Neural-network predictions for materials that may not exist (not first-principles results)

Task: estimate the ML-r2SCAN with HSE06 band edges result for Al(O) in orthorhombic Cu3O4Sr (Cmmm) (remark: further charges may be stable).
Answer: transition level above valence band (+1/0) 1.6 eV